ML estimates for possibly hypothetical materials (not first-principles results):

Task: estimate the ML-DFT (r2SCAN) result for KSr4(BO3)3 in Ama2.
Answer: ionic permittivity 8.1